Crystal & Symmetry & Method & Real permittivity ε′ at 633 nm \\
\hline
In4Ir7Bi6 & Im-3m & ML-r2SCAN meta-GGA & 6.8 \\
Zr3Sc2PdGa3 & Pmmm & ML-r2SCAN meta-GGA & -1.9 \\
tetragonal Sr2Pd3NiIn4 & P-4m2 & ML-r2SCAN meta-GGA & -11.6 \\
orthorhombic Sn3Te4 & Pbam & ML-r²SCAN+rVV10 & 10.5 \\